Approximate values from a learned model.

## monoclinic YbCBr (C2/m)
ML-r²SCAN+rVV10 results
min. plasma freq.: 0.42 eV

## orthorhombic SmNiGa (Pnma)
ML-r²SCAN results
min. plasma freq.: 2.62 eV

## Sr2NiAs2 (P63/mmc)
ML-r²SCAN results
ρ_0λ along the best axis: 15.7 ×10⁻¹⁶ Ω m²

## junction between GaAs1−xPx (x = 0.125) and AlAs1−xPx (x = 0.5625) on a (001) In0.5Ga0.5As substrate
ML-HSE06 + SOC results
predicted band gap of AlAs0.4375P0.5625: 1.53 eV

## Sr2Ca3F10 (C2/m)
ML-r²SCAN results
Poisson's ratio (μ): 0.308

## Mg3VCo4 (I4/mmm)
ML-r²SCAN results
logarithmic volume derivative of the magnetic moment: 2.48

## monoclinic Ba3Zn2Bi (C2/c)
ML-r²SCAN results
interconnect figure of merit ρλ: 56.3 ×10⁻¹⁶ Ω m²

## tetragonal Zr4RuNi3 (P4/mmm)
ML-r²SCAN results
remark: probably metallic, and in good metals electrons carry most of the heat
minimum lattice thermal conductivity: 0.84 W/(m·K)

## Ag2As2O7 (C2/c)
ML-r²SCAN results
h⁺ polaron binding energy: 127 meV

## hexagonal SmZnAl (P63/mmc)
ML-r²SCAN results
Poisson's ratio (μ): 0.197

## KTlRuBr6 (P-31c)
ML-r²SCAN + SOC results
valence-band spin-splitting coefficient α: 0.0000 eV Å

## orthorhombic ordered GeSe0.8S0.2 (Imm2), (1 0 0) surface plane, from the bulk band edges
ML-HSE results
electron affinity (EA): 3.81 eV

## tetragonal Co5Pt4Ga (P4/m)
ML-r²SCAN results
largest atomic magnetic moment: 2.13 μ_B

## monoclinic Al2Si2S7 (C2/c), calculated at 300 K
ML-r²SCAN results
lattice component of thermal conductivity (κ_l): 6.1 W/(m·K)

## orthorhombic YBSe2Te (Cmc21)
ML-r²SCAN shifted to the HSE06 gap results
refractive index at a wavelength of 589 nm: 2.90

## triclinic CeGe7O16 (P-1)
ML-r²SCAN results
vibrational free energy F_vib at T = 100 K: 77.1 meV per atom